Q: What does ML-HSE06 with spin–orbit coupling give for the InAlP (In content 56.25%)/Al0.625Ga0.375As0.8125P0.1875 heterojunction, (001) orientation, at the in-plane lattice constant of In0.54Al0.46As?
A: The estimated band gap E_g of Al0.625Ga0.375As0.8125P0.1875 is 1.39 eV.

Task: estimate the ML-HSE06 with spin–orbit coupling result for the HgZnSe (Hg content 31.25%)/AlGaSb (Al content 18.75%) heterojunction, (001) orientation, at the in-plane lattice constant of ZnSe.
Answer: estimated band gap E_g of Al0.1875Ga0.8125Sb 0.625 eV

Task: estimate the ML-HSE06 with spin–orbit coupling result for the SiGe (Ge content 84.375%)/germanium heterojunction, (001) orientation, at the in-plane lattice constant of Si0.6875Ge0.3125.
Answer: estimated band gap E_g of Ge 0.584 eV

Q: What does ML-HSE06 with spin–orbit coupling give for Si0.125Ge0.875/ZnS0.5Se0.3125Te0.1875 on Ge(110)?
A: The estimated band gap E_g of ZnS0.5Se0.3125Te0.1875 is 2.20 eV.